These calculated values have been blurred a little, so none is exact

approximate HSE06 gives a vacant Ca site in CaF2 (Fm-3m) (remark: the host may rearrange around v_Ca(+1); a lower state of v_Ca(+1) may be missing; the host may rearrange around v_Ca(0)) a thermodynamic charge transition level (+1/0) from the valence band of 1.1 eV. approximate HSE06 gives the 1NN complex of N at a site normally held by O with substitutional N on the O site in ZrSiO4 (I41/amd) a +1/0 level, VBM-referenced of 2.14 eV. approximate HSE06 gives a complex of oxygen in place of one selenium atom and rhenium at a tungsten site in 2H-WSe2 a 0/-1 level relative to the VBM of 1.48 eV. approximate HSE06 gives a N_O substitution in monoclinic ZrO2 a transition level for +2/-1 relative to the VBM of 2.47 eV. approximate HSE06 predicts that an empty Al lattice site with an empty O lattice site as its nearest neighbour in rhombohedral LaAlO3 (R-3c) (remark: the host may rearrange around v_Al–v_O(+1)) has a location of ε(+1/-1) above the valence band edge of 1.41 eV. approximate HSE06 gives Ga on the Al site beside a C_O substitution in α-Al2O3 (R-3c) a thermodynamic +3/+2 level above the valence band of 2.09 eV. approximate HSE06 gives substitutional B on the Ga sublattice paired with the Ga vacancy in wurtzite GaN (remark: B_Ga–v_Ga can rearrange into a lower defect) a +1/0 ionization level above the VBM of 1.03 eV. approximate HSE06 gives a complex of a C_N substitution and the nitrogen vacancy in h-BN (P63/mmc) (remark: C_N–v_N(-1) has rearranged away from the named sites; at or just beyond a band edge in HSE06) a -1/-2 thermodynamic level (from VBM) of 5.55 eV. approximate HSE06 gives Ga replacing an As atom paired with substitutional Se on the As sublattice in zinc-blende GaAs (F-43m) a location of ε(+1/0) above the valence band edge of 0.54 eV. approximate HSE06 gives Mg on Ga's site next to a vacancy of Ga in monoclinic Ga2O3 (remark: Mg_Ga–v_Ga(+2) can rearrange into a lower defect; the host may rearrange around Mg_Ga–v_Ga(+2); Mg_Ga–v_Ga(+1) can rearrange into a lower defect; the host may rearrange around Mg_Ga–v_Ga(+1); Mg_Ga–v_Ga can rearrange into a lower defect) a ε(+2/+1) above the valence band maximum of 0.83 eV. approximate HSE06 gives a nearest-neighbor pair of a H atom at an interstitial site and a vacant N site in β-Si3N4 (remark: the host may rearrange around v_N–H_i(0)) an energy of the 0/-2 transition above the valence band top of 3.59 eV. approximate HSE06 gives the C vacancy beside B on the C site in 3C-SiC a transition level above valence band (0/-1) of 2.39 eV.